Estimates, from a fitted model

# ML-estimated linear thermal expansion coefficient [ppm/°C]; ML-estimated volume modulus [GPa]; ML-estimated atomic volume [Å³ per atom]
HfMgTiC: 8.1, 112, 16.22
MgTa2Zn3O9: 8.5, 163, 11.10
CuTa: 9.3, 182, 14.97
AsO5Ta: 2.1, 67, 14.56
Ge15Te19: 17.3, 33.1, 27.8
DyGa2H9: 21.6, 18.5, 12.39
Na0.98Fe0.7Co0.3O2: 10.5, 131, 10.69
Al1.977Fe0.0252Co0.0028Si0.995O5: 7.0, 174, 10.10
Al4C4Ge: 7.4, 167, 11.73
F (fluorine): 44.1, 4.01, 15.15
Ce0.4Nd0.6: 10.0, 27.9, 34.3
TiZr0.92Hf0.08F6 (#221): -0.5, 59, 17.07
SSb: 20.2, 26.8, 25.5
In6PbSe10: 13.1, 34.5, 27.4
TbAl6: 15.1, 77, 18.94
GeO6Re2: 5.1, 247, 10.37
CrO (chromium(II) oxide): 8.6, 150, 10.27
Be2MgSb2: 15.6, 56, 19.78
MnSe13Te6: 23.5, 23.2, 27.5
Dy3NPb: 11.0, 92, 22.0
Al6F21Li2Na: 15.3, 70, 11.06
Fe2Ge2O8Pb (#15): 6.5, 90, 12.91
AuCrNiPr: 11.8, 92, 18.56
BrCrKO3: 33.0, 17.8, 20.0